Machine-learning estimates, not calculations

compound, functional, remark, W_sep [J/m²]
bcc K(110) grown on body-centered tetragonal In(110), estimated r2SCAN+rVV10, -, 0.8
Pa-3 CuS2(100) on Fm-3m SnTe(100), estimated r2SCAN+rVV10, this method failed a lab check: work of separation, 0.4
hexagonal NbAu2(10-11) grown on cubic RbCl(110), estimated r2SCAN+rVV10, this method failed a lab check: work of separation, 0.7
CsCl-type NdZn(110) grown on cubic Ta3Al2C(100), estimated r2SCAN+rVV10, -, 3.1